Surrogate-model predictions

Within surrogate r2SCAN, I migration by the interstitial mechanism in TiO2 (space group I41/amd) (anatase, charge +1) is found to have a migration barrier of 1.08 eV.

The 1NN complex of the Hf interstitial with Al substituting for Hf in monoclinic HfO2 was studied in ML-predicted HSE06, where its binding energy for all-neutral constituents equals 5.3 eV.

Vacancy-assisted P on Ti sites (with V_Ti) in TiSi2 (space group Fddd) (C54) was studied in estimated r2SCAN, where its migration barrier equals 3.48 eV.

Within estimated HSE06, interstitially diffusing S [+1] in C (space group Fd-3m) (diamond-cubic) is found to have a migration barrier of 2.27 eV.

Within surrogate HSE06, a single F interstitial in the first coordination shell of Ca substituting for Ge in rutile GeO2 is found to have a binding energy in the neutral charge state of 1.53 eV.

Within ML-HSE06, a pair made of the vanadium interstitial and a Sb substitutional in c-silicon (remark: shallow levels aren't counted) is found to have a (0/+1) charge transition level above the VBM of 0.95 eV.

Within ML-predicted r2SCAN, interstitial Ti diffusion in ZrO2 (space group P42/nmc) (tetragonal, charge +4) is found to have a migration barrier of 2.15 eV.

Re_i carrying total charge +3 in β-Ga2O3 was studied in ML-estimated r2SCAN, where its kinetic barrier to long-range diffusion equals 1.37 eV.

One Ba atom in place of a host Sr atom and Ca occupying one Ti site side by side in tetragonal SrTiO3 was studied in ML-HSE06, where its energy lowering upon pairing, Ba_Sr(0) + Ca_Ti(0) → Ba_Sr–Ca_Ti(0) equals 0.02 eV.

F on O's site next to Na on Hf's site in hafnon, HfSiO4 was studied in ML-HSE06, where its binding energy (positive if they attract) (F_O(+1) + Na_Hf(-1) → F_O–Na_Hf(0)) equals 1.27 eV.

Ga replacing a W atom next to a Cl interstitial in bulk 2H-WS2 was studied in ML-estimated HSE06, where its binding energy (positive if they attract) (Ga_W(-2) + Cl_i(0) → Ga_W–Cl_i(-2)) equals 1.63 eV.

Within ML-estimated HSE06, As replacing a Sb atom next to Y on the Ga site in zinc-blende GaSb (space group F-43m) is found to have a binding energy (positive if they attract) (Fermi level at mid-gap) of 0.27 eV.

Within ML-estimated r2SCAN, Hf atom at an interstitial site, q = +2 in rhombohedral LaAlO3 is found to have a migration barrier of 2.29 eV.

Within ML-predicted r2SCAN, Sn(i) in the +2 charge state in fluorite CaF2 is found to have an activation energy for migration of 1.66 eV.

Within ML-predicted HSE06, a vacancy of Si next to interstitial Cu in α-quartz SiO2 is found to have a binding energy (positive if they attract) (v_Si(-4) + Cu_i(+1) → v_Si–Cu_i(-3)) of 5.4 eV.

Within ML-predicted r2SCAN, Ge on the B site paired with a B vacancy in charge state +2 in BAs (space group F-43m) (zinc-blende) is found to have a migration barrier of 3.97 eV.

Fe on Ce's site next to a vacancy of O in ceria (CeO2) was studied in ML-predicted HSE06, where its binding energy of the neutral pair equals 2.85 eV.

The Cd_Al-N_O pair in θ-Al2O3 (space group C2/m) was studied in surrogate HSE06 (remark: shallow levels aren't counted), where its E(0/-1) − E_VBM equals 2.17 eV.

Within ML-estimated r2SCAN, migration of interstitial Ru in InP (space group F-43m) (zinc-blende, charge 0) is found to have a migration barrier of 0.92 eV.

Within ML-estimated HSE06, Hf on Ga's site next to interstitial F in wurtzite GaN is found to have a pair binding energy for a Fermi level at mid-gap of 1.03 eV.

Pt in interstitial configuration in charge state +2 in CdTe (zinc-blende) was studied in estimated r2SCAN, where its energy barrier for diffusion (excluding formation) equals 0.82 eV.

A carbon atom occupying an oxygen site paired with niobium at a tin site in rutile SnO2 was studied in ML-estimated HSE06 (remark: shallow levels aren't counted), where its transition level below conduction band (0/-1) equals 0 eV.

Within estimated HSE06, one H atom in an interstitial position with a single Al atom replacing Mo as its nearest neighbour in bulk 2H-MoS2 is found to have a stabilization energy of the pair in Al_Mo(-2) + H_i(0) → Al_Mo–H_i(-2) of 1.51 eV.

Within surrogate HSE06, C on the O sublattice next to one Al atom in place of a host Y atom in cubic Y2O3 is found to have a complex binding energy with E_F at mid-gap of 2.23 eV.